Surrogate-model predictions

InP, Ge in interstitial configuration, q = 0, zinc-blende by ML-estimated r2SCAN -> migration energy 0.83 eV
BeO in P63mc, vanadium migration by the interstitial mechanism, wurtzite, charge +5 by surrogate hybrid DFT (HSE06) -> migration barrier 2.92 eV
SiC, Fe on the Si site paired with a Si vacancy [-1], 3C by estimated HSE06 -> migration barrier 4.1 eV
fcc Al, Cu on Al moving with a neighbouring V_Al by surrogate r2SCAN -> energy barrier for diffusion (excluding formation) 0.8 eV
α-Al2O3, interstitial C in charge state +2 by estimated r2SCAN -> kinetic barrier to long-range diffusion 2.98 eV
CdTe in F-43m, migration of interstitial Cr, zinc-blende, charge 0 by surrogate HSE06 -> migration energy 0.54 eV
bixbyite Y2O3, B in interstitial configuration carrying total charge -1 by surrogate HSE06 -> migration barrier 1.94 eV
wurtzite GaN, mobile interstitial B in charge state -1 by ML-estimated HSE06 -> kinetic barrier to long-range diffusion 1.86 eV